Estimated by a model fitted to DFT

formula, symmetry, system, method, remark, result
monoclinic HfO2, -, Cu_i-O_i pair, ML-estimated HSE06, shallow levels aren't counted, (0/-1) level measured from the valence band maximum 2.96 eV
wurtzite GaN, -, Fe_i-Mn_i complex, ML-HSE06, -, defect-pair binding energy for Fe_i(+1) + Mn_i(+1) → Fe_i–Mn_i(+2) 0.16 eV
α-Al2O3, R-3c, chlorine atom at an interstitial site beside substitutional carbon on the oxygen sublattice, ML-HSE06, shallow levels aren't counted, location of ε(+3/+2) above the valence band edge 2.28 eV
3C-SiC, -, As_Si-Ta_C complex, ML-HSE06, -, binding energy for all-neutral constituents 0.16 eV
ZnO, -, "Zr on Zn moving with a neighbouring V_Zn in the 0 charge state, wurtzite", ML-predicted r2SCAN, -, activation energy for migration 1.47 eV
zinc-blende CdTe, -, +2 state of Si interstitial, ML-predicted r2SCAN, -, migration barrier 0.67 eV
diamond cubic Si, Fd-3m, one Cl atom in an interstitial position as a nearest neighbour of a single Co interstitial, estimated HSE06, -, binding energy of the pair in charge state 0 0.93 eV
diamond-cubic Ge, Fd-3m, substitutional Al on the Ge site immediately neighbouring Zn at a site normally held by Ge, estimated HSE06, -, binding energy for all-neutral constituents -0.13 eV
HfZrO4, Pc, "1NN complex of one Se atom in place of a host O atom with the Li-on-Zr substitution, an ordered alloy", surrogate HSE06, shallow levels aren't counted, transition level above valence band (+1/-1) 2.25 eV
HfSiO4, I41/amd, In occupying one Si site directly beside substitutional Se on the O site, ML-predicted HSE06, -, binding energy of the pair in charge state 0 1.19 eV
h-BN, P63/mmc, fluorine replacing a nitrogen atom next to germanium on the boron site, ML-estimated HSE06, -, charge-conserving binding energy for F_N(0) + Ge_B(+1) → F_N–Ge_B(+1) 3.88 eV
zinc-blende GaAs, F-43m, Zr on Ga's site next to a vacancy of As, estimated HSE06, -, binding energy of the +2 complex 0.19 eV